Pt5Se4 [I4/m], (110) surface
functional: ML-DFT (r2SCAN)
ΔE_F* (r2SCAN): 0.30 eV

CoC4 (cobalt carbide) [Pmmm, no. 47], migration of the C vacancy, path: the easiest
functional: ML-r²SCAN on a learned potential's paths
migration energy: 1.14 eV

film of IrF3(10-11) on cubic HfO2(110)
functional: ML-r²SCAN+rVV10
remark: this method failed a lab check
interface separation energy: 2.63 J m⁻²

Ru2B3 on AlGaN2(0001)
functional: ML-r²SCAN with HSE06 band edges
remark: this method failed a lab check
Schottky barrier to the conduction band: 2.12 eV

ZrGa2 on InAs(001)
functional: ML-DFT (r2SCAN)
interface energy per unit area: 0.53 J m⁻²

ScTaGe2 (scandium tantalum germanide) [Fddd, no. 70]
functional: ML-DFT (r2SCAN)
formation energy: -0.58 eV/atom

Ba1 O2 Sb1 [I4/mmm, no. 139]
functional: ML-DFT (r2SCAN)
predicted bandgap energy: 0.00 eV

Nb2Fe2SnTe (niobium iron tin telluride) [P-1, no. 2]
functional: ML-r²SCAN+rVV10
predicted bandgap energy: 0.56 eV

bilayer NbOBr2
functional: ML-r²SCAN+rVV10
remark: this method failed a lab check
separation work: 0.226 J m⁻²

Ag3VTe4 [P-43m]
functional: ML-r²SCAN and r²SCAN+rVV10
static dielectric constant κ: 8.9

monolayer WSSe (S side down) on Sn(101)
functional: ML-r²SCAN+rVV10
unrelaxed W_sep: 0.36 J m⁻²

B2 Fe3 O6 [Pnnm, no. 58]
functional: ML-r²SCAN+U
modulus of rigidity (G): 50 GPa

AgIn5S8 [Pmma], (001) surface
functional: ML-DFT (r2SCAN)
ionization energy: 6.17 eV

MnPdHg [I4mm]
functional: ML-hybrid DFT (HSE06)
predicted bandgap energy: 0.00 eV

Dy on CdS(0001)
functional: ML-DFT (r2SCAN)
interface energy per unit area: -4.31 J m⁻²

Hf2 Pt1 S2 [Cm, no. 8]
functional: ML-hybrid DFT (HSE06)
predicted bandgap energy: 0.00 eV